Estimates, from a fitted model

Table. ML-estimated highest phonon frequency [cm⁻¹].
Al2Cu3Se6O18, 932
bromine pentoxide, 895
Ca0.11HfPb0.89O3, 759
C10H10Ir, 3260
YbAl (Cmcm, #63), 243
Mg4Nb2Se9, 340
Mn2FeSO6 (R3, #146), 1091
CuAgC2, 1570
SeO, 676
MgLa2O4, 620
Sr2MgTeO6, 789
yttrium sesquiselenide, 224
Ce5Si3, 279
CrGe2, 268
Ba3Br2O2, 342
Sc0.75Zr0.25 (P6_3/mmc, #194), 209